A fitted model's guesses for materials that may not exist (not simulated directly):

| crystal | symmetry | theory | C13 [GPa] |
|---|---|---|---|
| La3AlZn8 | R3m | ML-r2SCAN | 49 |
| SnZnRhO4 | No. 74 | ML-r2SCAN | 139 |
| Mg9CuHg3AsHO16 | P-1 | ML-r2SCAN | 74 |
| SnN2 | Pnma | ML-r2SCAN+rVV10 | 68 |
| SrZr2Ge6 | No. 191 | ML-r2SCAN | 49 |
| Sc9In2Ga | No. 123 | ML-r2SCAN | 45 |
| CaRu2Ag2Co | No. 123 | ML-r2SCAN | 71 |
| KU3O9 | No. 191 | ML-r2SCAN | 65 |
| Sr2CaInN3 | No. 123 | ML-r2SCAN | 37 |
| CaY2In2O7 | No. 136 | ML-r2SCAN | 104 |
| Ca3Au2 | No. 148 | ML-r2SCAN | 32 |
| CaFe2BP | I4mm | ML-r2SCAN | 45 |
| TiNbMoPd14 | C2/m | ML-r2SCAN | 147 |
| Ce2AuP3 | No. 62 | ML-r2SCAN | 54 |
| Ce2Fe3Cu9P7 | P-6 | ML-r2SCAN | 75 |
| NaYbSeO4 | No. 173 | ML-r2SCAN | 35 |
| LaHf2Mo3N3 | P4/mmm | ML-r2SCAN | 122 |
| La4N2Te3 | No. 62 | ML-r2SCAN+rVV10 | 32 |
| Ta4Te24As9RuSe4 | No. 2 | ML-r2SCAN+rVV10 | 15 |
| Mn5Si3-type Y5Si3 | - | ML-r2SCAN | 33 |
| Si5As3O | No. 193 | ML-r2SCAN | 15 |
| LaIrAl | No. 62 | ML-r2SCAN | 83 |
| La3MgP | No. 11 | ML-r2SCAN+rVV10 | 24 |
| Sr2EuGa3 | No. 88 | ML-r2SCAN | 24 |
| Y4Ga4CuIr3Pd6 | No. 1 | ML-r2SCAN | 111 |
| LiHWO3 | No. 19 | ML-r2SCAN | 39 |
| Sc8GeSe4S3 | No. 166 | ML-r2SCAN | 61 |
| La3Sc2Se6 | R-3m | ML-r2SCAN+rVV10 | 35 |
| ScRuRhAs2 | No. 119 | ML-r2SCAN | 109 |
| Ti7Ge | No. 139 | ML-r2SCAN | 95 |
| V4OsRh5 | No. 123 | ML-r2SCAN | 193 |
| BaBi2S4 | Cmcm | ML-r2SCAN+rVV10 | 41 |